- Ti<sub>3</sub>InBi in I4/mmm, interstitial Ti (Ti<sub>i</sub>) diffusion, path: the easiest: ML-r²SCAN+rVV10 on a learned potential's paths diffusion barrier 0.37 eV